Estimates, from a fitted model

For each compound: ML-estimated atomic volume [Å³]; ML-estimated thermal conductivity λ [W/(m K)]; ML-estimated formation enthalpy [eV/atom]; ML-estimated rigidity [GPa]
La3Zn4InNiO11: 12.8, 2.03, -2.47, 57
Na3SrP2HO8 (space group P-1): 12.1, 1.34, -2.59, 31.4
Al2SnAu2O6F2: 12.1, 3.35, -2.06, 63
BaH4IrO2F6: 11.8, 1.09, -2.00, 13.7
Sr2Tm2SiS7: 23, 1.09, -2.04, 29.9
cubic Rb3Mo12VO40 (space group No. 224): 14.6, 2.00, -2.01, 26.7
KBa3Se4S6: 29, 0.81, -1.28, 13.7
Ca2Nd2Si4H2CO16: 11.9, 1.56, -3.01, 44.8
Nd4Si2Se3O7: 16.3, 2.44, -3.13, 53
HgTe0.85Se0.15: 33, 0.79, -0.16, 14.6
F10H10Cl10Cu3N2: 14.6, 1.15, -0.96, 6.6
NaCuP3H3N3O6: 11.0, 3.08, -1.46, 23.4
Mn4Si2.55Ge0.45AsHO13: 11.7, 2.16, -2.33, 47.0
MnH24PbSe12C6N6: 14.6, 1.49, -0.17, 6.5
K4Fe2P3O12: 14.0, 2.90, -2.40, 31.2
Ge12Rh8C8O19: 15.2, 5.3, -1.04, 32.4